Learned estimates of DFT results for materials that may not exist (not first-principles results):

Formula; Method; Remark; Predicted Tauc gap energy ET [eV]
Ge0.83Lu0.17Ox glass; ML-r2SCAN with HSE06's shift; "a learned potential made the glass; this method failed a lab check"; 4.45
Te0.68Li0.32O1.52 glass; ML-r2SCAN with HSE06's shift; "a learned potential made the glass; this method failed a lab check"; 3.70
amorphous Zn42Se41Te17; ML-r2SCAN with HSE06's shift; "a learned potential made the glass; this method failed a lab check"; 1.52
B0.69Ge0.19Si0.06Ti0.06O1.66 glass; ML-r2SCAN with HSE06's shift; "a learned potential made the glass; this method failed a lab check"; 5.43